BiTaO4 (Pnna), interstitial H by an ML model of the study of a defect (r²SCAN, against HSE06's band edges) (remark: further charges may be stable) -> defect formation energy for a midgap Fermi level, minimized over the allowed atomic chemical potentials 0.17 eV